Estimates, from a fitted model

For each compound: ML-estimated Debye θ [K]; ML-estimated compression modulus [GPa]; ML-estimated shear modulus μ [GPa]
Ce₆Zn₄Ni₁₃ = 250 110 34
Sr₂Fe₃(PS)₂ = 347 74 47
PtPd₃In₃ = 243 140 46
KRe₆S₈Br₅ = 156 22 13
TaB₂C = 691 300 200
VGe2Ir = 328 170 74
Mn4YP = 399 110 69
Sr₂CuTe₀.₀₉W₀.₉₁O₆ = 362 140 57
ZrTe₂O₈ = 489 130 80
Al13Ni = 470 80 41
ScNi₄Al (space group F-43m, #216) = 441 160 72
CaZn₁₀Ir₂ = 305 110 49
Nb0.6Ta0.4 = 256 180 47
Cd2Si = 273 63 33
Lu₀.₂₇Sc₀.₇₃ReSi = 339 170 90
Ce₂Ho₆Ti₆In₅Cu₂ = 227 68 33